Crystal, Symmetry, Case, Theory, Remark, Result
Zn4In2O7, P6_3/mmc, "neutral O vacancy, O-rich", ML-DFT-r2SCAN, -, ΔE_f 3.6 eV
CaLaGd5SbPd8, Fm-3m, -, ML-DFT-r2SCAN, -, K_0 88 GPa
monolayer TiS3 on Mo(100), -, -, ML-r²SCAN+rVV10, -, unrelaxed work of separation W_sep 6.0 J m-2
TeO2, C2/c, "Te-site Sn, in the growth that favours it most", ML-r²SCAN+rVV10 with HSE06 band edges, further charges may be stable, defect formation enthalpy with the Fermi energy at midgap 2.8 eV
In6Sb34Se60 glass, -, -, ML-r²SCAN+rVV10, a learned potential made the glass, modulus of elasticity 21 GPa
CrGaO3, P1, -, ML-r²SCAN+U and HSE06, -, high-frequency dielectric constant ε_∞ 4.3
Si0.83Hf0.09B0.08OxNy glass (N/(N+O) = 0.52), -, -, ML-DFT-r2SCAN, a learned potential made the glass, static relative permittivity 7.1
Ti2NiAgCu2Ba2, Pmm2, -, ML-DFT-r2SCAN, -, G-modulus 17 GPa
W3Ni/a-HfSiO4, -, -, ML-DFT-r2SCAN, a learned potential made the glass; this method failed a lab check, effective work function 4.3 eV
Cu2Pd3Si, P63/mmc, (11-21) surface, ML-DFT-r2SCAN, -, surface energy σ 1.5 J m-2
AgCuCdSiSe4, I-4, Cd-site Sm, ML-r²SCAN with HSE06 band edges, further charges may be stable; 4f levels left out, ε(0/1−) − E_v 1.6 eV
MnPt4Cu, P21/m, (10-1) surface, ML-DFT-r2SCAN, -, WF 5.0 eV
RbIrF5, C2/c, -, ML-DFT-r2SCAN, -, hole effective mass 8 m₀
face-centered cubic Ru, -, dilute Sn impurity, ML-DFT-r2SCAN, -, ΔH_sol (elemental solute reference) 0.5 eV
Al0.57Si0.37Y0.06O1.685 glass, -, -, ML-DFT-HSE06, a learned potential made the glass, predicted band gap including tail states 5.6 eV
SrSnS3, P21/c, -, ML-r²SCAN+rVV10, -, hole effective mass 1.9 m₀